At the ML-r2SCAN+rVV10 level, the Pd(100)/ML MoS<sub>2</sub> junction shows an unrelaxed W<sub>sep</sub> of 1.7 J m-2.
According to ML-r2SCAN+rVV10, the TaSe<sub>2</sub>/ML α-In<sub>2</sub>Se<sub>3</sub> (tetrahedral In down) junction has an unrelaxed W<sub>sep</sub> of 0.2 J m-2.
According to ML-r2SCAN+rVV10, monolayer ZrS3 on TaS2 has an unrelaxed W<sub>sep</sub> of 0.3 J m-2.
At the ML-r2SCAN+rVV10 level, the PdTe<sub>2</sub>/ML BiOBr junction shows an unrelaxed W<sub>sep</sub> of 0.2 J m-2.
At the ML-r2SCAN+rVV10 level, the Mo(110)/ML WSSe (S side down) junction shows an unrelaxed W<sub>sep</sub> of 1.6 J m-2.
According to ML-r2SCAN+rVV10, the AuAl<sub>2</sub>(111)/ML GeS junction has an unrelaxed W<sub>sep</sub> of 1.2 J m-2.
At the ML-r2SCAN+rVV10 level, the NiSi<sub>2</sub>(110)/ML GeS junction shows an unrelaxed W<sub>sep</sub> of 0.6 J m-2.
At the ML-r2SCAN+rVV10 level, the Re(0001)/ML arsenene junction shows an unrelaxed W<sub>sep</sub> of 1.7 J m-2.
At the ML-r2SCAN+rVV10 level, the RhTe<sub>2</sub>/ML ZrSe<sub>2</sub> junction shows an unrelaxed W<sub>sep</sub> of 0.3 J m-2.
According to ML-r2SCAN+rVV10, monolayer GaSe on Ta(111) has an unrelaxed W<sub>sep</sub> of 5.3 J m-2.
At the ML-r2SCAN+rVV10 level, the Sb(0001)/ML ZrNCl junction shows an unrelaxed W<sub>sep</sub> of 0.2 J m-2.
According to ML-r2SCAN+rVV10, the Co(0001)/ML GaTe junction has an unrelaxed W<sub>sep</sub> of 1.0 J m-2.
At the ML-r2SCAN+rVV10 level, the Rh(110)/ML SnS<sub>2</sub> junction shows an unrelaxed W<sub>sep</sub> of 5.0 J m-2.
According to ML-r2SCAN+rVV10, the PdBi<sub>2</sub>/ML GeS junction has an unrelaxed W<sub>sep</sub> of 0.4 J m-2.
At the ML-r2SCAN+rVV10 level, the HfN(100)/ML SnO junction shows an unrelaxed W<sub>sep</sub> of 1.2 J m-2.
According to ML-r2SCAN+rVV10, the 1T-TaSe<sub>2</sub>/ML ZrSe<sub>2</sub> junction has an unrelaxed W<sub>sep</sub> of 0.3 J m-2.